{"compound": "Cu1 La2 Rh1 S6", "space_group": "P2₁/c", "method": "ML-r2SCANh", "largest atomic moment [μB]": 0.366}
{"compound": "Ni2 Si1 Zr1", "space_group": "Fm3̄m", "method": "ML-r²SCAN", "absorption of a small sphere in water (400 to 700 nm) [μm²/μm³]": 10.5}
{"compound": "Bi2 F12 O1", "space_group": "P1̄", "method": "ML-r2SCAN+rVV10 shifted to the HSE06 gap", "onset of direct absorption at 10 per μm [eV]": 4.91}
{"compound": "In2 Te6 Zr3", "space_group": "C2/m", "method": "ML-r2SCAN+rVV10", "interband ε2 (3 eV)": 8.8}